Surrogate-model predictions for known or invented materials (not calculations).

Cr5Fe75P14W6 amorphous alloy
functional: ML-DFT-r2SCAN
remark: a learned potential made the glass
formation energy: 0.03 eV atom⁻¹

amorphous La41Ti30Zr29 oxide
functional: ML-r²SCAN+rVV10
remark: a learned potential made the glass
formation energy: -3.64 eV atom⁻¹